Rough figures, taken from calculations and perturbed at random

According to approximate HSE06, a Bi atom occupying a Si site paired with interstitial Ni in silicon has a complex binding energy, Bi_Si(0) + Ni_i(0) → Bi_Si–Ni_i(0) of -0.58 eV.